ML estimates for known or invented materials.

Calculations on rubidium tetraperoxotantalate (space group I$\bar{4}$2m, no. 121) (evaluated at temperature T = 300 K) with ML-r2SCAN yield an isotopically pure lattice thermal conductivity of 0.80 W/(m·K).